Estimated by a model fitted to DFT

ML-predicted HSE06 run on rutile GeO2 [P42/mnm], substitutional Cu on the Ge site next to the As-on-O substitution (remark: shallow levels aren't counted) finished: ε(+5/+4) − E_V = 0.2 eV
estimated HSE06 run on zinc-blende GaAs [F-43m], substitutional P on the Ga sublattice next to a S_As substitution finished: neutral-state association energy = 0.84 eV
surrogate HSE06 run on bixbyite In2O3, complex of a sulfur atom occupying an oxygen site and substitutional zirconium on the indium sublattice finished: binding energy (positive if they attract) (S_O(0) + Zr_In(+1) → S_O–Zr_In(+1)) = -0.25 eV
surrogate r2SCAN run on Si [Fd-3m], interstitial Al atoms with charge +3, diamond-cubic finished: energy barrier for diffusion (excluding formation) = 1.01 eV
surrogate HSE06 run on monoclinic ZrO2, Sr on Zr's site next to W on Zr's site (remark: shallow levels aren't counted) finished: transition level above valence band (-1/-2) = 3.97 eV
estimated HSE06 run on ceria (CeO2) [Fm-3m], Ta at a site normally held by Ce paired with substitutional F on the O site at nearest-neighbour distance finished: binding energy for all-neutral constituents = 0.44 eV
estimated r2SCAN run on InGaAs2, Hf(i) [+4], ordered zinc-blende finished: diffusion barrier = 1.62 eV
ML-predicted HSE06 run on α-Al2O3, N on O's site next to P on Al's site (remark: shallow levels aren't counted) finished: transition level for +3/+2 relative to the VBM = 0.52 eV
surrogate HSE06 run on rutile SnO2, magnesium replacing a tin atom next to substitutional phosphorus on the oxygen sublattice (remark: shallow levels aren't counted) finished: position of the +3/+1 level above the VBM = 1.69 eV
ML-predicted HSE06 run on 2H-WS2, Na_i defect directly beside the C-on-S substitution finished: binding energy of the 0 complex = 0.78 eV
ML-estimated HSE06 run on zinc-blende InP, Ag on In's site next to P on In's site (remark: shallow levels aren't counted) finished: transition level for +1/0 relative to the VBM = 0.15 eV
surrogate HSE06 run on β-Ga2O3, Hf on Ga's site next to Nb on Ga's site finished: charge-neutral pair binding energy = 0.14 eV
ML-HSE06 run on monoclinic HfO2, extra, interstitial potassium atom beside tantalum replacing a hafnium atom finished: binding energy for Ta_Hf(-1) + K_i(+1) → Ta_Hf–K_i(0) = 0.56 eV
estimated HSE06 run on bulk 2H-MoS2, Y occupying one Mo site in the first coordination shell of one Ga atom in place of a host Mo atom (remark: shallow levels aren't counted) finished: -1/-2 level, VBM-referenced = 0.58 eV
estimated HSE06 run on C [Fd-3m], Se_C-Zn_C complex finished: binding energy (positive if they attract) (Se_C(+1) + Zn_C(-2) → Se_C–Zn_C(-1)) = 3.28 eV
ML-predicted HSE06 run on anatase TiO2 [I41/amd], nearest-neighbour configuration of a single Fe atom replacing Ti and an empty O lattice site (remark: shallow levels aren't counted) finished: E(+4/+3) − E_VBM = 0.55 eV
surrogate HSE06 run on Hf0.5Zr0.5O2 in hafnia's polar orthorhombic form, with Hf and Zr in alternate (001) planes, K on the Zr sublattice in the first coordination shell of Fe occupying one Zr site (remark: shallow levels aren't counted) finished: +2/+1 level below the conduction band minimum = 5.05 eV
ML-estimated r2SCAN run on fluorite CaF2, Zr on the Ca site paired with a Ca vacancy in the 0 charge state finished: diffusion barrier = 2.51 eV
ML-predicted HSE06 run on 4H-SiC [P63mc], nearest-neighbour configuration of Pd at a site normally held by C and a single Sr atom replacing Si finished: binding energy (Fermi level at mid-gap) = 2.38 eV
ML-HSE06 hybrid DFT run on SiGe [F-43m], interstitial vanadium diffusion, ordered zinc-blende, +2 charge state finished: migration barrier = 1.47 eV
surrogate HSE06 run on hexagonal La2O3, interstitial Bi atom with charge +5 finished: hopping barrier for long-range diffusion = 1.65 eV
ML-r2SCAN run on rock-salt ZrN, Te(N) diffusing via V(N) finished: migration energy = 4.26 eV
estimated HSE06 run on zinc-blende ZnSe [F-43m], Si_Zn-V_Se complex finished: binding energy associated with Si_Zn(+2) + v_Se(+2) → Si_Zn–v_Se(+4) = -1.58 eV
ML-r2SCAN run on Sc2O3 [Ia-3], interstitial Mo diffusion, bixbyite, charge +3 finished: long-range migration barrier = 2.21 eV